Task: estimate the ML-DFT-r2SCAN result for an amorphous SiO2/HfO2 stack with an oxide layer whose cations are 50% cerium and 50% niobium at a combined areal density of 3.6×10¹⁴ cm⁻² (remark: a learned potential made the glass; this method failed a lab check; the HfO2 is largely crystalline).
Answer: ΔV_th -0.437 V

Q: What does ML-DFT-HSE06 give for the (1 0 0) facet of SmHfO3Br in C2/m, monoclinic (from the bulk band edges) (remark: 4f levels left out)?
A: The E_vac − E_VBM is 8.09 eV.